At the ML-r²SCAN level, the Al-Pd-Cu-Ga compound Al₂Pd₃CuGa₄ (Amm2) shows an electrical resistivity times electron mean free path (ρ·λ) for transport along the best axis of 11 ×10⁻¹⁶ Ω m².